formula, functional, remark, unrelaxed work of separation [J/m²]
Hf3Ta/amorphous Al2O3 interface, ML-r2SCAN, a learned potential made the glass, 3.98
Pt3Nb/amorphous SiO2 interface, ML-r2SCAN, a learned potential made the glass, 0.66
FeSc/amorphous SiO2 interface, ML-r2SCAN, a learned potential made the glass, 2.65
crystalline Mo3WN4/amorphous Al2O3 interface, ML-r2SCAN, a learned potential made the glass, 1.68
largely disordered Cd3Ca/amorphous ZrO2 interface, ML-r2SCAN, a learned potential made the glass, 2.19
crystalline TaN/amorphous HfSiO4 interface, ML-r2SCAN, a learned potential made the glass, 0.75
AlHf on amorphous HfO2 with 2 O/nm² between them, ML-r2SCAN, a learned potential made the glass, 3.17
Mo3Sr/amorphous ZrO2 interface, ML-r2SCAN, a learned potential made the glass, 2.69
Tl3Pt/amorphous Al2O3 interface, ML-r2SCAN, a learned potential made the glass, 0.30
"AlSi/amorphous Al2O3 interface, with 2 interfacial O atoms per nm²", ML-r2SCAN, a learned potential made the glass, 2.34
IrNi/amorphous ZrO2 interface, ML-r2SCAN, a learned potential made the glass, 2.10
Mo3Ni/amorphous Al2O3 interface, ML-r2SCAN, a learned potential made the glass, 2.10
crystalline Ru3Pt on amorphous HfO2 with 7 O/nm² between them, ML-r2SCAN, a learned potential made the glass, 1.63
crystalline Al3Ti on amorphous Al2O3, ML-r2SCAN, a learned potential made the glass, 1.73
crystalline ZrTaC2/amorphous HfSiO4 interface, ML-r2SCAN, a learned potential made the glass, 1.27
"crystalline TaWC2/amorphous ZrO2 interface, with 7 interfacial O atoms per nm²", ML-r2SCAN, a learned potential made the glass, 2.68